Machine-learning estimates, not calculations

We ran surrogate r²SCAN+rVV10 on a film of Na(110) on BeTe(110) (remark: this method failed a lab check: work of separation) and found that its W$_{sep}$ is 0.5 J m⁻². We ran surrogate r²SCAN+rVV10 on Fm-3m Pd(100) on Fd-3m MgAl2O4(100) (remark: this method failed a lab check: work of separation) and found that its W$_{sep}$ is 1.5 J m⁻². We ran surrogate r²SCAN+rVV10 on Ag(001) bonded to HfO$_2$(101) (tetragonal zirconia type) (remark: this method failed a lab check: a work of adhesion's change between two substrates) and found that its W$_{sep}$ is 0.8 J m⁻². When I4/mmm HfH2(101) on Fm-3m PaAs(100) is calculated with surrogate r²SCAN+rVV10, the W$_{sep}$ is 1.8 J m⁻². When P21/m TaSe3(001) on P2/c MgWO4(110) is calculated with surrogate r²SCAN+rVV10 (remark: this method failed a lab check: work of separation), the W$_{sep}$ is 0.4 J m⁻². When CaFe2O4-type SrIn2O4(100) on top of cubic K2PtCl6(111) is calculated with surrogate r²SCAN+rVV10, the W$_{sep}$ is 0.8 J m⁻². When P42/mnm ZnF2(100) on P-4m2 Si3Ge(112) [diamond structure (110)] is calculated with surrogate r²SCAN+rVV10, the W$_{sep}$ is 1.7 J m⁻². When a film of Y$_5$Ge$_3$(10$\bar{1}$0) on Cu(110) is calculated with surrogate r²SCAN+rVV10, the W$_{sep}$ is 3 J m⁻². When a film of SrGa$_4$(103) on Pd$_3$Te$_2$(010) is calculated with surrogate r²SCAN+rVV10, the W$_{sep}$ is 1.8 J m⁻². When a film of ScAl$_3$(111) on WC(10$\bar{1}$0) is calculated with surrogate r²SCAN+rVV10, the W$_{sep}$ is 3.5 J m⁻². When a film of K$_2$PtS$_2$(011) on cubic CsPbBr$_3$(100) is calculated with surrogate r²SCAN+rVV10, the W$_{sep}$ is 0.4 J m⁻². When a film of Li$_2$S(110) on InGaN$_2$(100) [wurtzite (11-20)] is calculated with surrogate r²SCAN+rVV10, the W$_{sep}$ is 0.9 J m⁻².